Surrogate-model predictions

compound & theory & work of separation (WoS) [J/m^2] \\
\hline
CoSi$_2$(110) on a Ti$_3$AlC(100) substrate & ML-predicted r2SCAN+rVV10 & 3.6 \\
TaNi$_2$(110) on a Ru$_5$Si$_3$(110) substrate & ML-predicted r2SCAN+rVV10 & 4.8 \\